Learned estimates of DFT results for materials that may not exist (not simulated directly)

Ba₂MgPt₃Si₄ [P4̄m2, tetragonal]
functional: ML-r²SCAN
absorption cross section per particle volume (C_abs/V) for a small sphere immersed in water, 700 to 1350 nm: 6.86 μm²/μm³

La18Y3Mg3Zn15Rh [Immm]
functional: ML-r²SCAN
absorption cross section per particle volume (C_abs/V) for a small sphere immersed in water, 700 to 1350 nm: 4.73 μm²/μm³

Sn₄ScSe₃ [I4/mmm, tetragonal]
functional: ML-r2SCAN+rVV10
absorption cross section per particle volume (C_abs/V) for a small sphere immersed in water, 700 to 1350 nm: 3.99 μm²/μm³

La₄AgSn [P4/mmm, tetragonal]
functional: ML-r²SCAN
absorption cross section per particle volume (C_abs/V) for a small sphere immersed in water, 700 to 1350 nm: 5.02 μm²/μm³

MgLa₂Cu₃ [P4/mmm, tetragonal]
functional: ML-r²SCAN
absorption cross section per particle volume (C_abs/V) for a small sphere immersed in water, 700 to 1350 nm: 5.41 μm²/μm³

Ca₄IrIn [C2/c, monoclinic]
functional: ML-r²SCAN
absorption cross section per particle volume (C_abs/V) for a small sphere immersed in water, 700 to 1350 nm: 6.09 μm²/μm³

Zr₃Nb₈Al₁₁Co₂Ni₃ [Cmcm, orthorhombic]
functional: ML-r²SCAN
absorption cross section per particle volume (C_abs/V) for a small sphere immersed in water, 700 to 1350 nm: 4.27 μm²/μm³

RbMgCuGa₂ [P4/nmm, tetragonal]
functional: ML-r²SCAN
absorption cross section per particle volume (C_abs/V) for a small sphere immersed in water, 700 to 1350 nm: 5.23 μm²/μm³